Neither calculated nor measured, every value below is a machine-learned model's estimate of what the named method would find. Some random noise has been added.

In the case of the Nb(110)/SnO2(100) (rutile structure) boundary decorated with 8.8e14 atoms/cm² of B (remark: this method failed a lab check: a work of adhesion's change between two substrates), the relaxed interfacial work of separation from surrogate r2SCAN+rVV10 is 3.09 J/m2.
We consider the Ba(110)/β-NaFeO2-type MgSiN2(100) boundary decorated with 10.4 atoms of O per square nanometre (remark: not checked against measurements), for which the surrogate r2SCAN relaxed film-substrate work of separation is about 0.4 J/m2.
Based on surrogate r2SCAN, the relaxed work of separation for RuAl(110) bonded to VC(001) (rock salt structure) with 1.4e15 atoms/cm² of H in between (remark: not checked against measurements) is estimated at 0.3 J/m².
Going by surrogate r2SCAN+rVV10, the film-substrate work of separation (including relaxation, with the impurity remaining on the surface where it is more stable) for the Ir(111)-on-rutile-type RuO2(110) interface carrying 1.0e15 S atoms per square centimetre (remark: this method has passed no lab check, and failed one on pairs that react) should be about 0.7 J/m².
What does surrogate r2SCAN+rVV10 give for the relaxed separation work of ZrO2(101) (tetragonal zirconia structure) covered first with 2.9e14 atoms/cm² of Zr and then with Mo(110) (remark: this method failed a lab check: a work of adhesion's change between two substrates)? 1.0 J/m2.
